Estimates, from a fitted model

For each compound: ML-estimated bulk modulus K [GPa]; ML-estimated highest optical mode frequency [cm⁻¹]
H0.05Na0.95N3 (space group C2/m) 18.3 2443
Fe7Si3AgO14 143 968
K3LiV2Ge2O14 41.4 976
CaBr2O6 30.0 842
Er2Ti2Te7 36.1 236
Fe5In3 87 254
Pr0.8Sm0.2CoC2 152 1023
RbGaSe2 23.8 273